Machine-learning estimates, not calculations

ML-predicted r²SCAN+rVV10 predicts that Na (110) on top of LiGaO2 (010) (β-NaFeO2 structure) (remark: this method failed a lab check: a work of adhesion's change between two substrates) has a work of interfacial separation per unit area of 0.93 J/m^2.

ML-predicted r²SCAN+rVV10 predicts that the Rh (111)/CaMoO4 (101) interface (remark: this method failed a lab check: work of separation) has an interface separation energy of 0.89 J/m^2.

ML-predicted r²SCAN+rVV10 gives the NbSi2 (10-10)/AlInP2 (112) [zincblende (110)] interface (remark: this method failed a lab check: work of separation) an interface separation energy of 1.67 J/m^2.

ML-predicted r²SCAN+rVV10 predicts that the ZrTe2 (0001)/HfS2 (0001) interface (remark: this method failed a lab check: work of separation) has an interface separation energy of 0.25 J/m^2.

ML-predicted r²SCAN+rVV10 predicts that the Tl (10-11)/Nb2GaC (0001) interface has an interface separation energy of 2.33 J/m^2.

ML-predicted r²SCAN+rVV10 gives Fm-3m PaAs(100) on P63/mmc Ti(0001) an interface separation energy of 3.13 J/m^2.

ML-predicted r²SCAN+rVV10 predicts that Imm2 Cu2SnTe3(101) on Fd-3m LiZn(111) has an interface separation energy of 1.36 J/m^2.

ML-predicted r²SCAN+rVV10 gives P213 PdGa(110) on Pm-3m TlBr(110) (remark: this method failed a lab check: work of separation) an interface separation energy of 0.86 J/m^2.

ML-predicted r²SCAN+rVV10 predicts that the RuGa2 (010)/RbSmO2 (10-11) interface has an interface separation energy of 0.8 J/m^2.

ML-predicted r²SCAN+rVV10 gives P-3m1 HfTe2(0001) on I41md NbP(001) an interface separation energy of 1.83 J/m^2.

ML-predicted r²SCAN+rVV10 gives the Pd (100)/V3Si (110) interface an interface separation energy of 5.06 J/m^2.

ML-predicted r²SCAN+rVV10 gives the Y2BiO2 (103)/BaMg2As2 (0001) interface (remark: this method failed a lab check: work of separation) an interface separation energy of 1.04 J/m^2.

ML-predicted r²SCAN+rVV10 predicts that CuPd(110) on LiGaO2(010) (β-NaFeO2 structure) (remark: this method failed a lab check: a work of adhesion's change between two substrates) has a work of interfacial separation per unit area of 1.44 J/m^2.

ML-predicted r²SCAN+rVV10 gives the Ag2O (110)/SiO2 (100) (P41212) interface an interface separation energy of 2.76 J/m^2.

ML-predicted r²SCAN+rVV10 gives P42/mnm Ti2N(110) on Pnma NiGe(001) an interface separation energy of 4.18 J/m^2.

ML-predicted r²SCAN+rVV10 gives the TiB (210)/SnTe (100) interface (remark: this method failed a lab check: work of separation) an interface separation energy of 2.03 J/m^2.

ML-predicted r²SCAN+rVV10 gives the LiZn (110)/Sc2S3 (001) interface (remark: this method failed a lab check: work of separation) an interface separation energy of 1.26 J/m^2.

ML-predicted r²SCAN+rVV10 predicts that Ama2 Sr2SnS4(100) on I-42d CuGaS2(110) has an interface separation energy of 0.72 J/m^2.

ML-predicted r²SCAN+rVV10 gives the MgAl2O4 (100)/CoAl2O4 (100) interface an interface separation energy of 6.08 J/m^2.

ML-predicted r²SCAN+rVV10 predicts that the NbTe4 (110)/Bi (01-12) interface has an interface separation energy of 0.34 J/m^2.

ML-predicted r²SCAN+rVV10 predicts that the FePt (001)/Ti (10-11) interface has an interface separation energy of 6.22 J/m^2.

ML-predicted r²SCAN+rVV10 gives the VTc (110)/GaF3 (01-12) interface (remark: this method failed a lab check: work of separation) an interface separation energy of 1.31 J/m^2.

ML-predicted r²SCAN+rVV10 predicts that the HoMg (100)/TaAs2 (20-1) interface has an interface separation energy of 3.11 J/m^2.

ML-predicted r²SCAN+rVV10 predicts that Cu3Au (111) on top of TaSi2 (0001) (C40 structure) (remark: this method has passed no lab check, and failed one on pairs that react) has a work of interfacial separation per unit area of 3.4 J/m^2.

ML-predicted r²SCAN+rVV10 predicts that the PtCoO2 (11-20)/TaAs (001) interface has an interface separation energy of 4.7 J/m^2.

ML-predicted r²SCAN+rVV10 gives Cmcm YGe3(001) on P-3m1 La2O3(0001) (remark: this method failed a lab check: work of separation) an interface separation energy of 1.09 J/m^2.

ML-predicted r²SCAN+rVV10 gives the WTe2 (001)/rhombohedral InSe (0001) interface (remark: this method failed a lab check: work of separation) an interface separation energy of 0.25 J/m^2.

ML-predicted r²SCAN+rVV10 predicts that the WC (10-10)/PtAs2 (110) interface (remark: this method failed a lab check: work of separation) has an interface separation energy of 2.49 J/m^2.

ML-predicted r²SCAN+rVV10 gives the fcc Co (111)/Fe3O4 (100) interface an interface separation energy of 2.66 J/m^2.

ML-predicted r²SCAN+rVV10 gives Au (111) on top of Ti-terminated Ti2AlN (0001) (211 MAX structure) (remark: this method has passed no lab check, and failed one on pairs that react) a work of interfacial separation per unit area of 4.59 J/m^2.

ML-predicted r²SCAN+rVV10 predicts that P42/mnm Ti2N(111) on P63/mmc Hf3Al3C5(0001) has an interface separation energy of 3.06 J/m^2.

ML-predicted r²SCAN+rVV10 predicts that the ThP (100)/BaAg5 (0001) interface has an interface separation energy of 1.49 J/m^2.